Estimated by a model fitted to DFT

Q: What does ML-predicted r2SCAN meta-GGA give for Ta hopping between interstitial positions in cubic ZnSe (F-43m, No. 216) (zinc-blende, charge state +3)?
A: The migration barrier is 1.38 eV.

Q: What does estimated r2SCAN meta-GGA give for Lu hopping between interstitial positions in rhombohedral LiTaO3 (R3c, No. 161) (rhombohedral, charge state +1)?
A: The migration barrier is 1.94 eV.

Task: estimate the surrogate HSE06 hybrid DFT result for Ba on B's site next to interstitial H in cubic BAs (F-43m).
Answer: binding energy of the complex (> 0 is attractive) for Ba_B^• + H_i^• -> (Ba_B-H_i)^•• 0.75 eV

Task: estimate the ML-HSE06 hybrid DFT result for the complex formed by substitutional C and substitutional O in diamond cubic Si.
Answer: binding energy of the complex (> 0 is attractive) for EF at the CBM 1.24 eV

Q: What does surrogate r2SCAN meta-GGA give for the S–vacancy pair moving on the Rh sublattice in cubic Rh (Fm-3m, No. 225) (fcc)?
A: The migration barrier is 1.19 eV.

Task: estimate the surrogate HSE06 hybrid DFT result for the complex formed by a Ta atom occupying a B lattice site and a Li interstitial defect in h-BN (P63/mmc, No. 194) (remark: shallow levels aren't counted).
Answer: E(+2/+1) - E_VBM 1.96 eV

Task: estimate the estimated HSE06 hybrid DFT result for the complex formed by an In atom occupying a Ge lattice site and a Sn atom occupying a Ge lattice site in rutile GeO2 (P42/mnm, No. 136).
Answer: binding energy of the complex (> 0 is attractive) for In_Ge′ + Sn_Ge^× -> (In_Ge-Sn_Ge)′ -0.07 eV

Q: What does estimated r2SCAN meta-GGA give for Mn migration by the interstitial mechanism in MgO (Fm-3m) (rock-salt, charge +3)?
A: The migration barrier is 1 eV.

Task: estimate the ML-HSE06 hybrid DFT result for Nb on Si's site next to Se on N's site in beta-Si3N4 (P63/m) (remark: shallow levels aren't counted).
Answer: E(+2/+1) - E_VBM 2.18 eV

Task: estimate the ML-r2SCAN meta-GGA result for the Hf–vacancy pair moving on the Ge sublattice in cubic Ge (Fd-3m, No. 227) (diamond-cubic, charge state -1).
Answer: migration barrier 1.62 eV

Task: estimate the surrogate HSE06 hybrid DFT result for the complex formed by a Mo atom occupying a Zr lattice site and a Co interstitial defect in tetragonal ZrSiO4 (I41/amd, No. 141) (remark: shallow levels aren't counted).
Answer: E(+2/+1) - E_VBM 3.02 eV

Task: estimate the ML-estimated HSE06 hybrid DFT result for the complex formed by a B atom occupying a Si lattice site and a Zn atom occupying a C lattice site in 4H-SiC (remark: shallow levels aren't counted).
Answer: E_CBM - E(0/−1) 1.79 eV

Task: estimate the estimated r2SCAN meta-GGA result for Be hopping between interstitial positions in cubic ZnS (F-43m, No. 216) (zinc-blende, charge state +2).
Answer: migration barrier 0.81 eV

Task: estimate the ML-predicted r2SCAN meta-GGA result for Sn migration by the interstitial mechanism in Si2N2O (Cmc21) (orthorhombic, charge +2).
Answer: migration barrier 0.94 eV

Task: estimate the estimated HSE06 hybrid DFT result for C on Si's site next to interstitial Li in alpha-quartz SiO2 (P3221) (remark: shallow levels aren't counted).
Answer: E(+2/+1) - E_VBM 0.06 eV

Q: What does surrogate r2SCAN meta-GGA give for Mn migration by the vacancy mechanism in GaAs (F-43m) (zinc-blende, on Ga's site, paired with a vacancy of Ga, charge -4)?
A: The migration barrier is 2.01 eV.

Q: What does surrogate HSE06 hybrid DFT give for Sb on Ga's site next to Sb on Zn's site in InGaZnO4 (P2/m) (an ordered alloy) (remark: shallow levels aren't counted)?
A: The E(+3/+2) - E_VBM is 2.85 eV.

Q: What does ML-r2SCAN meta-GGA give for I migration by the vacancy mechanism in CoSi2 (Fm-3m) (fluorite-type, on Co's site, paired with a vacancy of Co)?
A: The migration barrier is 2.97 eV.

Task: estimate the surrogate HSE06 hybrid DFT result for the complex formed by a vacancy on the In sublattice and a Cr interstitial defect in CuAu-I ordered In0.5Ga0.5As (P-4m2, No. 115) (an ordered alloy).
Answer: binding energy of the complex (> 0 is attractive) for EF at the CBM 1.92 eV

Task: estimate the ML-predicted HSE06 hybrid DFT result for the complex formed by a Fe atom occupying an Al lattice site and a Li atom occupying an Al lattice site in wurtzite AlN (P63mc, No. 186).
Answer: binding energy of the complex (> 0 is attractive) for Fe_Al^× + Li_Al^× -> (Fe_Al-Li_Al)^× 0.4 eV

Task: estimate the ML-HSE06 hybrid DFT result for the complex formed by a B atom occupying an Al lattice site and a N atom occupying an O lattice site in α-Al2O3 (remark: shallow levels aren't counted).
Answer: E(+1/0) - E_VBM 1.97 eV

Task: estimate the estimated HSE06 hybrid DFT result for B on Hf's site next to C on O's site in HfO2 (Pca21) (remark: shallow levels aren't counted).
Answer: E(+5/+3) - E_VBM 2.37 eV

Task: estimate the ML-estimated HSE06 hybrid DFT result for the complex formed by a vacancy on the Hf sublattice and a vacancy on the Zr sublattice in monoclinic ordered Hf0.5Zr0.5O2 (Pc, No. 7) (an ordered alloy).
Answer: binding energy of the complex (> 0 is attractive) for V_Hf′′′′ + V_Zr′′ -> (V_Hf-V_Zr)′′′′′′ -0.13 eV

Task: estimate the surrogate HSE06 hybrid DFT result for the complex formed by a Ga atom occupying an Y lattice site and an O interstitial in bixbyite Y2O3.
Answer: binding energy of the complex (> 0 is attractive) for Ga_Y^× + O_i′′ -> (Ga_Y-O_i)′′ 0.28 eV

Task: estimate the ML-predicted r2SCAN meta-GGA result for Ge hopping between interstitial positions in hexagonal GaN (P63mc, No. 186) (wurtzite, charge state 0).
Answer: migration barrier 1.08 eV

Task: estimate the ML-estimated r2SCAN meta-GGA result for Co hopping between interstitial positions in tetragonal ZrO2 (P42/nmc, No. 137) (tetragonal, charge state 0).
Answer: migration barrier 1.27 eV

Q: What does surrogate HSE06 hybrid DFT give for the complex formed by substitutional Al and a K interstitial defect in cubic diamond (C) (remark: shallow levels aren't counted)?
A: The E(+1/0) - E_VBM is 0.48 eV.

Q: What does ML-HSE06 hybrid DFT give for the complex formed by an In atom occupying a La lattice site and a Cl interstitial defect in A-La2O3 (remark: shallow levels aren't counted)?
A: The E(−1/−3) - E_VBM is 4.81 eV.

Q: What does ML-predicted HSE06 hybrid DFT give for the complex formed by a C atom occupying an O lattice site and a N atom occupying an O lattice site in zincite (ZnO)?
A: The binding energy of the complex (> 0 is attractive) for C_O^× + N_O′ -> (C_O-N_O)′ is 0.46 eV.

Q: What does estimated HSE06 hybrid DFT give for the complex formed by a Mg atom occupying a Ga lattice site and a vacancy on the P sublattice in zincblende GaP?
A: The binding energy of the complex (> 0 is attractive) for Mg_Ga′ + V_P′ -> (Mg_Ga-V_P)′′ is 0.18 eV.

Task: estimate the surrogate HSE06 hybrid DFT result for the complex formed by a Ta atom occupying a Sc lattice site and a C interstitial defect in bixbyite Sc2O3.
Answer: binding energy of the complex (> 0 is attractive) for EF at midgap 0.23 eV

Task: estimate the estimated HSE06 hybrid DFT result for the complex formed by a Sc atom occupying a Ti lattice site and a C interstitial defect in anatase TiO2 (I41/amd, No. 141).
Answer: binding energy of the complex (> 0 is attractive) for neutral defects 3.02 eV